* P63/mmc Os(0001) on I4/mmm Ca4As2O(001), fit 2: ML-r²SCAN+rVV10 dipole potential step across the interface 3.1 eV
* tetragonal CdGeAs$_2$ (110)/trigonal SrSb$_2$O$_6$ (10$\bar{1}$1) junction: ML-r²SCAN+rVV10 dipole potential step across the interface -0.1 eV
* rhombohedral MoB$_2$ (10$\bar{1}$4)/cubic InP (100) junction: ML-r²SCAN+rVV10 dipole potential step across the interface -0.5 eV
* cubic RbI (100)/TiO$_2$ (110) (P4$_2$/mnm) junction: ML-r²SCAN+rVV10 dipole potential step across the interface -0.7 eV
* tetragonal HgCdTe$_2$ (100) [zincblende (110)]/spinel Co$_3$O$_4$ (100) junction: ML-r²SCAN+rVV10 dipole potential step across the interface -0.8 eV
* P63/mmc MoSe2(0001) on P4/nmm BaZrN2(001): ML-r²SCAN+rVV10 dipole potential step across the interface 2.0 eV
* cubic CaS (100)/trigonal La$_2$O$_3$ (0001) junction: ML-r²SCAN+rVV10 dipole potential step across the interface 0.1 eV
* monoclinic MnPS$_3$ (001)/α-GaGeTe (0001) junction: ML-r²SCAN+rVV10 dipole potential step across the interface 0.0 eV
* CaFe2O4-type SrY$_2$O$_4$ (001)/tetragonal BaTiO$_3$ (100) junction: ML-r²SCAN+rVV10 dipole potential step across the interface -1.3 eV
* hexagonal CdS (10$\bar{1}$0)/cubic CdTe (111)A junction, lattice match 2: ML-r²SCAN+rVV10 dipole potential step across the interface 0.5 eV
* rock-salt LaBi (100)/rhombohedral AgScO$_2$ (01$\bar{1}$2) junction: ML-r²SCAN+rVV10 dipole potential step across the interface 0.4 eV
* orthorhombic Mo$_2$C (010)/tetragonal SnO$_2$ (110) junction: ML-r²SCAN+rVV10 dipole potential step across the interface -1.7 eV